Task: estimate the ML-r²SCAN+rVV10 result for TlH₂ (space group #88).
Answer: ZPVE 125 meV atom⁻¹

Q: What does ML-r2SCAN give for Ca7Rh(BO3)6 (space group R-3)?
A: The ZPVE is 91 meV atom⁻¹.